ML-r2SCAN meta-GGA gives ZrAuAl2 (P4/mmm) a predicted band gap Eg of 0.0 eV.
ML-r2SCAN meta-GGA gives rhombohedral lithium arsenate (R3c) an electron effective mass m* of 0.6 m_e.
ML-r2SCAN meta-GGA predicts that a pair of Rb_Mg and Mg_Rb antisite defects in trigonal Rb₃MgHg₂F₉ (P3̄m1) (charge: 0) has a defect formation energy E_form of a closely spaced antisite pair of 2.9 eV.
ML-r2SCAN with HSE06's shift gives amorphous Si24Sn16As7Te53 (remark: a learned potential made the glass; this method failed a lab check) a predicted optical gap E_opt from Tauc extrapolation of 0.8 eV.